Surrogate-model predictions

Task: estimate the ML-estimated r2SCAN+rVV10 result for a film of Fe₃Al (111) on Zr₅Al₃C (0001).
Answer: separation work 3.53 J/m2

Q: What does ML-estimated r2SCAN+rVV10 give for Cu₃Au (111)/Na₂O (111) (remark: this method failed a lab check: a work of adhesion's change between two substrates)?
A: The ideal work of separation (W_sep) is 0.61 J/m2.

Task: estimate the ML-estimated r2SCAN+rVV10 result for a film of TiC (100) on ZrRh₃ (110).
Answer: separation work 3.49 J/m2

Q: What does ML-estimated r2SCAN+rVV10 give for a film of Pd (111) on Ca₃VN₃ (010) (remark: this method failed a lab check: work of separation)?
A: The separation work is 1.95 J/m2.

Task: estimate the ML-estimated r2SCAN+rVV10 result for Pd (111)/InTaO₄ (1̄11) (remark: this method failed a lab check: a work of adhesion's change between two substrates).
Answer: ideal work of separation (W_sep) 1.26 J/m2

Q: What does ML-estimated r2SCAN+rVV10 give for a film of TiTe₂ (0001) on TaNi₂ (110)?
A: The separation work is 1.7 J/m2.

Q: What does ML-estimated r2SCAN+rVV10 give for a film of MnGa (001) on Zr₅Si₃ (101̄0)?
A: The separation work is 3.79 J/m2.

Task: estimate the ML-estimated r2SCAN+rVV10 result for Ir (001)/Sr-terminated SrHfO₃ (101) (remark: this method failed a lab check: a work of adhesion's change between two substrates).
Answer: ideal work of separation (W_sep) 1.36 J/m2

Q: What does ML-estimated r2SCAN+rVV10 give for P4/mmm CuAu(001) on Pm-3m FeRh(111)?
A: The separation work is 3.47 J/m2.

Q: What does ML-estimated r2SCAN+rVV10 give for Fm-3m LaTe(100) on I41md TaAs(101)?
A: The separation work is 2.03 J/m2.

Task: estimate the ML-estimated r2SCAN+rVV10 result for a film of Nb₅Te₄ (100) on Cu₂GeS₃ (010) (remark: this method failed a lab check: work of separation).
Answer: separation work 0.77 J/m2

Task: estimate the ML-estimated r2SCAN+rVV10 result for a film of LaGa₂ (0001) on FeNi (101).
Answer: separation work 3.36 J/m2

Q: What does ML-estimated r2SCAN+rVV10 give for a film of SrGa₄ (112) on InBr (010) (remark: this method failed a lab check: work of separation)?
A: The separation work is 0.65 J/m2.

Q: What does ML-estimated r2SCAN+rVV10 give for a film of CdF₂ (111) on cubic ZnS (111)A?
A: The separation work is 1.03 J/m2.

Task: estimate the ML-estimated r2SCAN+rVV10 result for Pm-3m CuAu3(111) on Fd-3m LaPt2(111).
Answer: separation work 2.82 J/m2

Task: estimate the ML-estimated r2SCAN+rVV10 result for a film of hexagonal MoS₂ (0001) on BaCO₃ (001).
Answer: separation work 0.28 J/m2

Task: estimate the ML-estimated r2SCAN+rVV10 result for Fm-3m DyH2(111) on F-43m ZnS(111)A (remark: this method failed a lab check: work of separation).
Answer: separation work 1.27 J/m2

Q: What does ML-estimated r2SCAN+rVV10 give for a film of Cd (0001) on CuAlSe₂ (110) (remark: this method failed a lab check: work of separation)?
A: The separation work is 0.46 J/m2.

Task: estimate the ML-estimated r2SCAN+rVV10 result for a film of Al (111) on In₄Sn₃O₁₂ (001) (remark: this method failed a lab check: work of separation).
Answer: separation work 2.44 J/m2

Task: estimate the ML-estimated r2SCAN+rVV10 result for a film of In (001) on Re (0001).
Answer: separation work 2.71 J/m2

Task: estimate the ML-estimated r2SCAN+rVV10 result for a film of tetragonal MoO₂ (100) on SnS (100) (remark: this method failed a lab check: work of separation).
Answer: separation work 0.38 J/m2

Task: estimate the ML-estimated r2SCAN+rVV10 result for Cmce CoGe2(201) on I4/mcm Zr2Ni(211).
Answer: separation work 3.48 J/m2

Task: estimate the ML-estimated r2SCAN+rVV10 result for a film of Th (100) on TaIrTe₄ (001).
Answer: separation work 1.45 J/m2

Task: estimate the ML-estimated r2SCAN+rVV10 result for a film of NbGa₃ (101) on TiSe (101̄0).
Answer: separation work 1.58 J/m2

Task: estimate the ML-estimated r2SCAN+rVV10 result for a film of Ti₃AlC (111) on Hf₃Al₃C₅ (0001).
Answer: separation work 3.32 J/m2

Q: What does ML-estimated r2SCAN+rVV10 give for a film of LaSn₃ (111) on monoclinic MoO₂ (100)?
A: The separation work is 1.07 J/m2.

Task: estimate the ML-estimated r2SCAN+rVV10 result for a film of TiAl (110) on LaRu₂ (100).
Answer: separation work 3.61 J/m2

Q: What does ML-estimated r2SCAN+rVV10 give for a film of PtSi (011) on PrB₆ (111)?
A: The separation work is 1.88 J/m2.

Task: estimate the ML-estimated r2SCAN+rVV10 result for a film of TmIn₃ (110) on ZnSe (110) (remark: this method failed a lab check: work of separation).
Answer: separation work 1.02 J/m2

Task: estimate the ML-estimated r2SCAN+rVV10 result for a film of LaTe (100) on Ni₂In₃ (011̄1).
Answer: separation work 1.25 J/m2

Task: estimate the ML-estimated r2SCAN+rVV10 result for a film of Ni₃N (112̄1) on Ta₂Si (101).
Answer: separation work 4.82 J/m2

Q: What does ML-estimated r2SCAN+rVV10 give for a film of ScAl₃ (111) on YB₂ (101̄0)?
A: The separation work is 3.63 J/m2.